Surrogate-model predictions for materials that may not exist (not calculations).

compound; symmetry; theory; mean intraband plasma frequency [eV]
Sr5Al6Hg2Pd3Rh3; Pm, #6; ML-r2SCAN, from the Fermi surface; 3.24